Machine-learning estimates for materials that may not exist (not simulated directly).

CaNb [No. 166]
functional: ML-r²SCAN
predicted energy band gap: 0.00 eV

SbIrS [No. 198], point defect v_S
functional: ML-r2SCAN with HSE06 band edges
remark: further charges may be stable
E(−1/0) - E_VBM: 1.79 eV

amorphous Si-La-O-N (cation ratio Si:La = 91:9, N/(N+O) = 0.17)
functional: ML-r2SCAN with HSE06's shift
remark: a learned potential made the glass; this method failed a lab check
predicted band gap energy by the Tauc method: 5.71 eV

Na14Si19 [No. 167], sodium–silicon anti-site defect pair, charge: 0
functional: ML-r²SCAN
energy required to interchange two atoms on nearby lattice sites: 1.66 eV

Tb6VReB14 [Pmm2], B migration by the vacancy mechanism, path: the easiest
functional: ML-r2SCAN on a learned potential's paths
barrier height for migration: 2.61 eV

MoIr5 [No. 65], (010)-oriented surface
functional: ML-r²SCAN
E_surf: 2.94 J/m2

amorphous MgSiTiOx (Mg:Si:Ti = 41:40:19)
functional: ML-HSE
remark: a learned potential made the glass
predicted band gap including tail states: 4.54 eV

ZrNCl monolayer contacted by TiN(110)
functional: ML-r2SCAN+rVV10 with HSE06 band edges
remark: this method failed a lab check
Schottky barrier height for electrons: -0.17 eV

cubic Fe(100)/orthorhombic Cu2CdGeS4(010) stack
functional: ML-r2SCAN+rVV10 with HSE06 band edges
remark: this method failed a lab check
Schottky barrier height for electrons: 0.79 eV

ZrW7 [No. 123], zirconium–tungsten anti-site defect pair, charge: 0
functional: ML-r²SCAN
energy required to interchange two atoms on nearby lattice sites: 0.18 eV

CaCu5-type ThIr5(0001)/B3 AlSb(111)B stack
functional: ML-r2SCAN+rVV10 with HSE06 band edges
remark: this method failed a lab check
Schottky barrier height for electrons: 1.04 eV

Tl(0001) deposited on Zr-terminated CaZrO3(010) (orthorhombic perovskite type)
functional: ML-r2SCAN+rVV10 with HSE06 band edges
Schottky barrier height for electrons: 1.99 eV

amorphous Hf41Y37Ta22 oxide
functional: ML-r2SCAN+rVV10
remark: a learned potential made the glass
ΔEf: -3.64 eV per atom

TiTeO5 [No. 9], (111)-oriented surface
functional: ML-r²SCAN
E_surf: 1.01 J/m2

Td-TaIrTe4(001)/cubic SiC2N4(111) interface
functional: ML-r2SCAN+rVV10
remark: this method failed a lab check
work of separation W_sep: 0.43 J/m2

SnO monolayer contacted by AuAl2(111)
functional: ML-r2SCAN+rVV10
unrelaxed work of separation W_sep: 0.81 J/m2

ZnIn2Ga2NiAu2 [No. 139], (100)-oriented surface
functional: ML-RPBE
C adsorption energy (RPBE): 3.67 eV

rhombohedral RbTbSe2(10-11)/cubic Ge(110) heterointerface
functional: ML-r2SCAN+rVV10 with HSE06 band edges
remark: 4f levels left out
valence band step from Ge to RbTbSe2: -1.59 eV

Hf(0001) deposited on HfSiO4(100) (zircon type)
functional: ML-r2SCAN+rVV10
remark: this method failed a lab check
work of separation W_sep: 1.71 J/m2

amorphous Ga–Si–Te–Se (7 at.% Ga, 11 at.% Si, 17 at.% Te and 65 at.% Se)
functional: an ML model of a learned potential
ρ_mass: 4.20 g cm⁻³

Ba8Mn8O23 [Amm2], (100) surface, from the bulk band edges
functional: ML-r2SCAN+U
E_vac − E_VBM: 4.21 eV

SSrSc2Sb2 [P-3m1]
functional: ML-r2SCAN+rVV10
modulus of rigidity: 38.0 GPa

Ni–Zr glass (72 at.% Ni and 28 at.% Zr)
functional: ML-r²SCAN
remark: a learned potential made the glass
mass density ρm: 8.30 g cm⁻³

PtSe2 monolayer contacted by Ti(0001)
functional: ML-r2SCAN+rVV10 with HSE06 band edges
remark: this method failed a lab check
Schottky barrier height for electrons: 1.52 eV

hexagonal BaAg5(11-21)/monoclinic Ta2O5(111) stack
functional: ML-r2SCAN+rVV10 with HSE06 band edges
remark: this method failed a lab check
Schottky barrier height for electrons: 0.52 eV

rhombohedral GeTe(11-20)/orthorhombic Sb2S3(100) interface
functional: ML-r2SCAN+rVV10
remark: this method failed a lab check
work of separation W_sep: 0.29 J/m2

Ga(IO3)3 [No. 173], point defect v_Ga⁰, Ga-rich
functional: ML-r²SCAN
formation energy: 8.49 eV

La3ReO8 [P-421m], (101) surface, from the bulk band edges
functional: ML-r²SCAN
E_vac − E_VBM: 6.05 eV

Y2CoNiIn4 [No. 38]
functional: ML-r²SCAN
predicted energy band gap: 0.00 eV

interface between CoAl and Cd2SeTe(001)
functional: ML-r2SCAN with HSE06 band edges
remark: this method failed a lab check
Schottky barrier height for electrons: 0.02 eV

Tm3U3Fe4Co4Ge8 [P-3]
functional: ML-r²SCAN
room-temperature resistivity: 121 μΩ-cm

Y6SrC2Se3 [No. 12]
functional: ML-r2SCAN+rVV10
plasma energy ħω_p: 2.38 eV